Surrogate-model predictions

HfO2 (Pca21), Li_Hf-Mn_i complex
functional: estimated HSE06
energy released by the reaction Li_Hf(-3) + Mn_i(+3) → Li_Hf–Mn_i(0): 3.48 eV

anatase (TiO2), Mg_Ti-Na_Ti complex
functional: estimated HSE06
binding energy of the pair in charge state -5: -0.6 eV

4H-SiC, F incorporated on the Si sublattice adjacent to vanadium incorporated on the Si sublattice
functional: ML-estimated HSE06
remark: shallow levels aren't counted
triple donor level (+3/+2) above Ev: 0.09 eV

monoclinic Ga2O3, Zr-on-Ga substitution paired with Be at an interstitial site at nearest-neighbour distance
functional: surrogate HSE06
fixed-charge binding energy for Zr_Ga(+1) + Be_i(0) → Zr_Ga–Be_i(+1): 0.18 eV

α-GaN, Mn interstitial paired with a single N vacancy at nearest-neighbour distance
functional: ML-estimated HSE06
equilibrium binding energy at the conduction band's bottom: 2.12 eV

zinc-blende GaAs, nearest-neighbor pair of a Mn_i interstitial and an extra, interstitial Cu atom
functional: surrogate HSE06
remark: shallow levels aren't counted
E(+2/+1) − E_VBM: 0.58 eV

C (Fd-3m), As on the C sublattice and Na at an interstitial site on neighbouring sites
functional: ML-predicted HSE06
fixed-charge binding energy (q = +1): 0.37 eV

α-Al2O3, Mg occupying one Al site and one K atom in an interstitial position side by side
functional: ML-HSE06
binding energy for E_F pinned at the conduction band's bottom: 0.04 eV

bixbyite In2O3, one O atom in an interstitial position adjacent to S on the O sublattice
functional: ML-estimated HSE06
remark: shallow levels aren't counted
transition level above valence band (+2/0): 2.06 eV

zinc-blende GaP (F-43m), Ca_Ga-Mg_Ga pair
functional: estimated HSE06
binding energy of the -1 complex: 0.01 eV

silicon, extra, interstitial chlorine atom paired with a lithium atom at an interstitial site
functional: ML-estimated HSE06
complex binding energy for total charge +2: -0.04 eV

cubic BN, nearest-neighbor pair of a Ta atom occupying a B site and Mn replacing a B atom
functional: estimated HSE06
defect-pair binding energy for Mn_B(-1) + Ta_B(-1) → Mn_B–Ta_B(-2): 1.22 eV